Within ML-r²SCAN+SOC, GaMg6YB8O21 in P-3m1 is found to have a conduction spin splitting coefficient α of 0.0000 eV Å.
Ba5P2O2 in Fmmm was studied in ML-r²SCAN+SOC, where its conduction spin splitting coefficient α equals 0.0000 eV Å.
Within ML-r²SCAN+SOC, HfBa2Se4 in P2_1/m is found to have a conduction spin splitting coefficient α of 0.0000 eV Å.
Within ML-r²SCAN+SOC, ordered KNa0.5Li0.5O in Ibam is found to have a conduction spin splitting coefficient α of 0.0000 eV Å.
CsH2AsO4 in P21/m was studied in ML-r²SCAN+SOC, where its conduction spin splitting coefficient α equals 0.0000 eV Å.
Within ML-r²SCAN+SOC, C3H5AgIS2 in P2_1/c is found to have a conduction spin splitting coefficient α of 0.0000 eV Å.
SrClF in P4/nmm was studied in ML-r²SCAN+SOC, where its conduction spin splitting coefficient α equals 0.0000 eV Å.
Within ML-r²SCAN+SOC, AgBiSb2P2O12 in P21/c is found to have a conduction spin splitting coefficient α of 0.0000 eV Å.